Predictions of a model fitted to DFT for possibly hypothetical materials (not calculations).

Formula  Symmetry  System  Method  Solution energy E_sol (elemental solute reference) [eV]
Re  #194  dilute solid solution of zirconium  ML-r2SCAN  0.57